Output of a DFT surrogate for real and hypothetical materials.

When orthorhombic chromium monoboride (010)/Cu3Au-type VIr₃(100) is calculated with ML-r2SCAN+rVV10 (remark: this method failed a lab check), the work of separation is 6.22 J/m². We ran ML-r2SCAN+rVV10 on tetragonal Ba₂OTe(001)/orthorhombic perovskite barium titanate (100) (remark: this method failed a lab check) and found that its work of separation is 0.73 J/m².